Estimates, from a fitted model

The ML-estimated elastic constant c44 of Ca3Al2Ti3O12 takes the value 74 GPa.